Machine-learning estimates, not calculations

crystal & method & remark & separation work [J/m^2] \\
\hline
I4/mmm NbPd3(112) on I4/mmm Sr4As2O(101) & estimated r²SCAN+rVV10 & this method failed a lab check: work of separation & 1.66 \\